Task: estimate the ML-DFT-HSE06 result for cobalt gallate in I41/amd, tetragonal.
Answer: optical dielectric constant 3.83

Q: What does ML-DFT-r2SCAN give for Cd3HgSe4 in Pm, monoclinic?
A: The electronic part of the relative permittivity at the r²SCAN level is 7.69.